Estimated by a model fitted to DFT

Task: estimate the surrogate r2SCAN+rVV10 result for thorium mononitride (111) [Fm-3m] deposited on Zr3O(10-11) [R-3c].
Answer: work of separation 2.54 J m⁻²

Q: What does surrogate r2SCAN+rVV10 give for Fd-3m LuIr2(110) on Pbcn V2C(110)?
A: The work of separation is 6.22 J m⁻².

Q: What does surrogate r2SCAN+rVV10 give for nickel fluoride (101) [P42/mnm] deposited on InPS4(100) [I-4]?
A: The work of separation is 0.31 J m⁻².

Q: What does surrogate r2SCAN+rVV10 give for Pd2Ge(11-21) [P-62m] deposited on iridium oxide (100) [P42/mnm]?
A: The work of separation is 1.96 J m⁻².